Estimates, from a fitted model

Each compound, then its ML-estimated work function [electron-volts]
Zn₃Ir (I4/mmm, #139) | 4.5
Nb₀.₉₅Ti₀.₀₅C₀.₈₇ | 4.0
C₁₂.₉₉Al₀.₀₁H₈O (P2₁/c, #14) | 5.1
Mg₁.₄Sn₀.₆N₂ | 4.5
Pm-3m Sr0.91La0.09B6 | 2.9
Ca₂GeO₇Pr₂ (P-42₁m, #113) | 4.3
CsAs2Os2 | 1.4
Sn₀.₀₅Al₀.₉₅Pt | 4.8
KTa₆ | 2.5
Zn0.2Ag0.8I | 5.2